The numbers that follow are not calculations or measurements: all are machine-learned estimates of what the specified method would give. Some random noise has been added.

Using ML-predicted HSE06, we find that the pairing energy (neutral defects, isolated defects minus complex) for the Sb-Fe pair (Sb$_{O}$–Fe$_{i}$) in tetragonal SnO is 0.84 eV.
For the pair binding energy (energy released on pairing) for neutral pair from neutral constituents for the complex formed by substitutional La and substitutional Ru in Si, the ML-predicted HSE06 value is 2.0 eV.
Checked the ML-predicted r2SCAN best-site segregation energy (interface minus semiconductor interior) for amorphous ScTaO4 on Si(100) with an interstitial Fe atom at the interface (remark: an idealized interface; a learned potential made the glass) and got about -0.2 eV.
[ML-predicted r2SCAN] The relaxed separation work for Sr(111) on Al-ended V2AlC(0001) (211 MAX type) with Cl at an areal density of 4.4 nm^-2 trapped beneath the film (remark: not checked against measurements) is about 1.22 J/m2.
ML-predicted HSE06 puts the binding energy of the complex (neutral defects, > 0 is attractive) for a pair made of a H dopant on a Sb site and a Zr dopant on a Ga site in GaSb (gallium antimonide) at 1.9 eV.
Note on a single Se atom replacing Si placed at the TaC-on-Si(110) interface (remark: an idealized interface): segregation energy (best interface site versus semiconductor bulk, negative values favour pile-up) with ML-predicted r2SCAN is -2.02 eV.
Density functional theory with ML-predicted HSE06 puts the E_b (isolated defects minus complex) for neutral pair from neutral constituents for Sn on Ge's site next to interstitial Ni in diamond-cubic Ge (Fd-3m) at 0.1 eV.
The value we adopt for the ML-predicted HSE06 total vacancy-dopant binding energy of the vacancy-centred InN3V cluster in silicon (remark: all defects neutral) is about 8.4 eV.
Method: ML-predicted HSE06; property: binding energy (positive if they attract) (between neutral defects); structure: the H-Zn pair (H<sub>As</sub>–Zn<sub>i</sub>) in CuAu-I ordered In<sub>0.5</sub>Ga<sub>0.5</sub>As (compositionally ordered alloy); value: 1.9 eV.
The ML-predicted HSE06 prediction for the E_bind (isolated defects minus complex) for neutral defects of a defect pair of S at an interstitial site and Cr at a substitutional site in diamond-cubic Ge (Fd-3m, No. 227) is 0.9 eV.
The interfacial work of separation (both surfaces relaxed, impurity retained by the one that binds it more strongly) obtained with ML-predicted r2SCAN+rVV10 for the Pd(001)-on-SnO2(101) (rutile type) interface carrying 11.7 H atoms per square nanometre (remark: this method failed a lab check: a work of adhesion's change between two substrates) is about 1.3 J/m2.
